compound & symmetry & case & functional & remark & result \\
\hline
Ni$_8$Si$_2$Sb & C2/m & (11$\bar{2}$) slab & ML-DFT (PBEsol) & - & surface energy γ 1.8 J/m^2 \\
C5H5BF4KNO & Pbcm & (101) surface & ML-r²SCAN+rVV10 & - & valence band maximum below the vacuum level 6.2 eV \\
amorphous Al2Ir2O7 on monolayer WS2 & - & - & ML-r²SCAN with hybrid band edges & a learned potential made the glass; this method failed a lab check & conduction-band edge of Al$_2$Ir$_2$O$_7$ above that of WS$_2$ 0.9 eV \\
Cu$_6$TaVS$_8$ & I4/mmm & - & ML-HSEsol & - & estimated band gap 2.1 eV \\
Cu32SiSn3S6O18 & Cmce & - & ML-DFT (r2SCAN) & - & estimated band gap 0.6 eV \\
orthorhombic AgCuS(110)/tetragonal HgI$_2$(001) junction, fit 2 & - & - & ML-r²SCAN+rVV10 with HSE06 band edges & - & valence-band edge of AgCuS above that of HgI$_2$ 1.5 eV \\
Zr2SiN4 & P63/mmc & - & ML-DD-RSH-CAM with spin-orbit coupling & - & estimated band gap 1.7 eV \\
BaNd$_2$CoS$_5$ & I4/mcm & - & ML-DFT (r2SCAN) & without LO-TO splitting & maximum zone-center phonon frequency (no LO-TO splitting) 382 cm-1 \\
a-Sb$_{54}$Ga$_5$Si$_7$Se$_{28}$Te$_6$ & - & - & an ML model of a learned potential & - & mass per unit volume 5.4 g/cm^3 \\
Sc$_2$TiRh$_3$ & P4/mmm & - & ML-DFT (r2SCAN) & - & plasma frequency 4.3 eV \\
Cr2SbP & Pmn21 & (010) surface & an ML model of the study of adsorption in HSE06 (starting from r²SCAN's structures) & - & HSE06 adsorption energy of H$_2$O -0.5 eV \\
NaNbO3 & R3c & Na migration by the vacancy mechanism, charge: 1, path: the easiest & ML-r²SCAN on a learned potential's paths & - & E$_{mig}$ 1.3 eV \\